Estimates from a network trained on simulations for real and hypothetical materials

[ML-r²SCAN] CaIrO3 (C2/m), Va_Ir^0 center, Ir-rich: E_f = 1.46 eV
[ML-r²SCAN] SrGe3S4 (Pm), Va_S^0 center, S-rich: E_f = 2.29 eV
[ML-r²SCAN] Pb4MgS5 (C2/m), Va_S^0 center, S-rich: E_f = 2.41 eV
[ML-r²SCAN+rVV10] ZnGa2Te4 (I-4), Va_Te^0 center, Te-rich: E_f = 2.43 eV
[ML-r²SCAN] Y7HfCr14Pt8Rh2 (Cmcm), Va_Y^0 center, Y-rich: E_f = 3.72 eV
[ML-r²SCAN+U] Ga3Fe4BO12 (Fdd2), Va_Fe^0 center, Fe-rich: E_f = 7.32 eV
[ML-r²SCAN+rVV10] Sc4AlVRu4 (P6_3/mmc), Va_Ru^0 center, Ru-rich: E_f = 1.92 eV
[ML-r²SCAN+rVV10] Na9SmTe6 (I4/m), Va_Na^0 center, Na-rich: E_f = 2.39 eV
[ML-r²SCAN+rVV10] Y2GaSe (R-3m), neutral Ga vacancy, Ga-rich: E_f = 1.75 eV
[ML-r²SCAN] LaNiIn4 (Cmcm), Va_Ni^0 center, Ni-rich: E_f = 0.74 eV
[ML-r²SCAN] Ba2PdCu (P6_3/mmc), Va_Ba^0 center, Ba-rich: E_f = 1.96 eV
[ML-r²SCAN+rVV10] Sb2CS2 (C2/m), neutral C vacancy, C-rich: E_f = 1.34 eV
[ML-r²SCAN] OTi3Co4 (Pm-3m), neutral Co vacancy, Co-rich: E_f = 1.06 eV
[ML-r²SCAN] Ca2ErScO6 (P2_1/c), Va_Sc^0 center, Sc-rich: E_f = 13.97 eV
[ML-r²SCAN] Zn6(IO6)2(O2) (P-1), Va_Zn^0 center, Zn-rich: E_f = 5.07 eV
[ML-r²SCAN] YGeN2 (Pmm2), Va_N^0 center, N-rich: E_f = 1.28 eV